Estimated by a model fitted to DFT

cubic ScAl$_3$ (110)/tetragonal BaNb$_7$O$_9$ (001)
functional: estimated r2SCAN+rVV10
ideal work of separation: 1.7 J/m2

Fm-3m PtIn2(111) on Pm-3m NdCd(100)
functional: estimated r2SCAN+rVV10
ideal work of separation: 2.5 J/m2

Pm-3m BaNbO3(110) on P21/m HfTe3(001)
functional: estimated r2SCAN+rVV10
ideal work of separation: 1.1 J/m2

CrB-type TaB (010)/tetragonal Pd$_4$S (001)
functional: estimated r2SCAN+rVV10
ideal work of separation: 5.4 J/m2